# A fitted model's guesses for known or invented materials

Calculations on the a-SiO2/a-HfO2 interface with Gd–Rb oxide interlayer (cation ratio 75:25) with ML-DFT (r2SCAN) (remark: a learned potential made the glass; this method failed a lab check; the HfO2 is largely crystalline) yield a threshold shift of -0.857 V. Calculations on YTi2N (yttrium titanium nitride) in Cmmm with ML-DFT (r2SCAN) yield an estimated band gap of 0.00 eV. With ML-r²SCAN+rVV10, we obtain for AlICl2 in C2/m a bulk modulus of 10.4 GPa. With ML-DFT (r2SCAN), we obtain for amorphous Fe46N44B10 (remark: a learned potential made the glass) a density of 5.49 g/cm³. With ML-HSE06 + spin-orbit coupling, we obtain for a GaP0.0625As0.9375/Al0.3125In0.6875P heterostructure on a (001) InAs substrate (remark: this method failed a lab check) a hole barrier from the first layer into the second of 0.61 eV. Calculations on monoclinic BiVO4(110) with a tetragonal ThOSe(001) overlayer with ML-r²SCAN+rVV10 (remark: this method failed a lab check) yield a work of separation of 0.38 J/m². Calculations on the SrO(110)–TiAl(101) interface with ML-r²SCAN+rVV10 with HSE06 band edges yield an electron barrier of 0.72 eV. Calculations on a cubic Co2MnSi(110)/cubic PbS(111) stack, fit 4 with ML-r²SCAN+rVV10 with HSE06 band edges (remark: this method failed a lab check) yield an electron barrier of 0.02 eV. With ML-r²SCAN+U+rVV10, we obtain for CrCdF5 (chromium cadmium fluoride) in P-42_1c a mean electron effective mass of 1.31 m_e. With ML-DFT (r2SCAN), we obtain for Ca3Ta2O8 (calcium tantalum oxide) in Cmce a static dielectric constant of 8.2. Calculations on CdZr/a-SiO2 with ML-DFT (r2SCAN) (remark: a learned potential made the glass; this method failed a lab check) yield an effective work function of 3.72 eV. With ML-HSE06 + spin-orbit coupling, we obtain for an In0.625Al0.375As0.375Sb0.625/Ga0.375In0.625As heterostructure on a (001) InAs substrate (remark: this method failed a lab check) an electron barrier from the first layer into the second of -0.78 eV. With ML-DFT (r2SCAN), we obtain for a (133)-oriented surface of La2ScCu6Ge6 (lanthanum scandium copper germanide) in Fmmm a work function of 4.00 eV. With ML-hybrid DFT (HSE06), we obtain for amorphous 56.8SiO2-25.2Ta2O5-14.2MgO-3.9La2O3 (mol%) (remark: a learned potential made the glass) an estimated gap with tail states of 5.04 eV. Calculations on TiSnGe2Se6 in Cc with ML-DFT (r2SCAN) yield a hole mass of 0.99 m_e. Calculations on a-Ge0.88Ti0.12O1.854N0.098 with ML-DFT (r2SCAN) (remark: a learned potential made the glass) yield a formation energy of -2.12 eV/atom.